# Learned estimates of DFT results (not calculations)

Crystal, Symmetry, Case, Theory, Tensile surface stress averaged over directions [N/m]
rhombohedral Bi8O3, "R-3m, No. 166", (01-12) surface, ML-r²SCAN+rVV10, 0.5
C8H14N2O9Ba, C2/c, (010) surface, ML-r²SCAN+rVV10, 0.1
orthorhombic Y2FeCuSn2, "Pbam, No. 55", (010) surface, ML-r2SCAN meta-GGA, 0.5
MnAl2, I4/mcm, (101) surface, ML-r2SCAN meta-GGA, 0.7